Crystal & Symmetry & Method & Plasma frequency ω$_p$ [eV] \\
\hline
Ca$_2$MnSbS$_5$ & Cmc2$_1$ & ML-r²SCAN+rVV10 & 1.50 \\
MgPd$_2$Pb$_2$ & P-3m1 & ML-r2SCAN & 5.10 \\
ZrBPd & F-43m & ML-r2SCAN & 5.08 \\
Ca$_2$AgAl$_7$ & P4mm & ML-r2SCAN & 4.06 \\